Estimates, from a fitted model

Columns: ML-estimated band gap [electronvolts]; ML-estimated bulk modulus B [GPa]
In1.21Ga0.79HgSe4 | 1.67, 35.9
tetragonal Ba0.9Eu0.1Mn2Sb2 (No. 139) | 0.34, 37.2
Cs6Nd4O9 | 3.93, 56
OsBiTe | 0.05, 106
Hg3K2Te4 (C2/c) | 1.52, 21.0
Sr3SeS4 | 2.25, 46.7
KB3P2O10 | 7.81, 43.0
YNdS3 | 2.30, 79